ML-DFT (r2SCAN) predicts that the (001) face of monoclinic Ca4Cl5P (C2/m) has an ionization energy of 5.00 eV.
ML-r²SCAN with HSE06's shift gives amorphous Bi47Ti32La21 oxide (remark: a learned potential made the glass; this method failed a lab check) an estimated Tauc gap of 3.58 eV.
ML-DFT (r2SCAN) predicts that tetragonal C2SiTh (I-42d) has a bulk modulus of 170 GPa.
ML-DFT (r2SCAN) gives Sc3CrMn8 (P1) an estimated band gap of 0.00 eV.
ML-r²SCAN+rVV10 gives NdHg(111) [Pm-3m] with a Fe(110) [Im-3m] overlayer (remark: this method failed a lab check) a work of separation of 2.69 J/m².
ML-hybrid DFT (HSE06) predicts that Cl_Se in monoclinic barium hexaselenohypodiphosphate (Ba2P2Se6) (P2_1/c) (remark: further charges may be stable) has a transition level above valence band (+1/0) of 1.44 eV.
ML-hybrid DFT (HSE06) predicts that amorphous Si53Y36Mg11 oxide (remark: a learned potential made the glass) has an estimated gap with tail states of 5.70 eV.
ML-DFT (r2SCAN) predicts that Ba4Al3 (I-43d) has a shear modulus of 10.0 GPa.
ML-r²SCAN and r²SCAN+rVV10 predicts that tetragonal ClCs2N3 (P4/mbm) has a static dielectric constant of 6.05.
ML-r²SCAN+U+rVV10 gives InV(CaF4)F2 (P1) a bulk modulus of 36.2 GPa.
ML-DFT (r2SCAN) gives monoclinic Ag2IrLiO4 (P2/m) a hole mass of 1.58 m_e.
ML-hybrid DFT (HSE06) gives BaHfAg4 (Pmma) an estimated band gap of 0.00 eV.
ML-r²SCAN+rVV10 gives TbN(100) [Fm-3m] with a KCl(100) [Fm-3m] overlayer (remark: this method failed a lab check) a work of separation of 0.33 J/m².
ML-r²SCAN+rVV10 predicts that the Y(0001)–Ti5Si3(10−10) interface (remark: this method failed a lab check) has a work of separation of 3.01 J/m².
ML-r²SCAN+rVV10 with HSE06 band edges predicts that Ca2SnO4(010) [Pbam] with a TiO2(112) [I4_1/amd] overlayer has a valence offset (film less substrate) of 0.02 eV.
ML-hybrid DFT (HSE06) predicts that Y4Ag3F18 (I-43m) has an estimated band gap of 2.51 eV.